# Neural-network predictions for materials that may not exist (not calculations)

[ML-r²SCAN] Ca3Pd3Zn2 (space group Cmcm, No. 63): ΔH_f = -0.63 eV/atom
[ML-r²SCAN] amorphous Al0.78P0.22O1.72 (remark: a learned potential made the glass): static dielectric constant = 6.85
[ML-r²SCAN] Ta3MoCr8 (space group P3m1, No. 156): ħω_p = 2.79 eV
[ML-r2SCAN+rVV10] I4/mmm Ba2ZrS4(001) on Fm-3m SrPo(100) (remark: this method failed a lab check): work per unit area to separate the interface into two free surfaces = 0.49 J/m^2
[ML-r²SCAN] Hf3SbN (space group Cmcm, No. 63) (remark: without LO-TO splitting): highest optical phonon frequency at Γ = 531 cm-1
[ML-r2SCAN+rVV10] Ti4NbW2O16 (space group P6/m, No. 175): ΔH_f = -2.89 eV/atom
[an ML model of a dielectric-dependent hybrid + SOC] interface of KNb0.75Ta0.25O3 with PbSnO3 on PbHfO3(001) (remark: this method failed a lab check): valence band step from PbSnO3 to KTa0.25Nb0.75O3 = -0.18 eV
[ML-r2SCAN+rVV10] rutile IrO2(100)/antifluorite Ir2P(110) interface (remark: this method failed a lab check): work per unit area to separate the interface into two free surfaces = 2.67 J/m^2
[ML-r²SCAN] YTeF (space group P4/nmm), (100) surface, from the bulk band edges: ionisation energy = 4.78 eV
[ML-r2SCAN+rVV10] SrF2 (strontium difluoride) (space group C2/m, No. 12), (13-1) face: surface energy per unit area = 0.54 J/m^2
[ML-r2SCAN with HSE06 band edges] SiGe3O8 (space group Immm, No. 71), germanium self-interstitial (remark: further charges may be stable): (1+/0) donor level above the valence band = 4.05 eV
[ML-r²SCAN] AgZnInSe3 (space group Cmm2) (remark: without LO-TO splitting): highest optical phonon frequency at Γ = 227 cm-1